interface of AlxGa1−xSb (x = 0.5) with InxGa1−xSb (x = 0.4375), pseudomorphic on InP0.5625Sb0.4375(001); ML-HSE06+SOC; predicted band gap of the second layer: 0.310 eV
RbBiMo2O8 (rubidium bismuth double molybdate) (space group P4mm), Rb antisite on the Bi site (Rb_Bi), at the allowed chemical potentials that minimize its formation energy; ML-r²SCAN with HSE06 band edges (remark: further charges may be stable); defect formation energy of the -1 charge state for E_F at the valence band edge: 4.76 eV
Cu3Ga6Zr2H3O16 (space group C2); ML-DFT-r2SCAN; constant-volume specific heat (Cv, 298 K): 0.502 J/g·K
RhEuCa3O6 (space group R-3c); ML-DFT-r2SCAN; zone-center wavenumber ν_LO of the highest longitudinal mode: 607 cm^-1